A fitted model's guesses for known or invented materials (not simulated directly):

[ML-r2SCAN] amorphous SiO2/HfO2 with an oxide layer of 50% Sr and 50% Th (remark: a learned potential made the glass; this method failed a lab check; the HfO2 is largely crystalline): threshold voltage shift = -0.80 V
[ML-r2SCAN] Al in Fm-3m, dilute Ir solute: solution enthalpy referenced to the pure solute element = -2.2 eV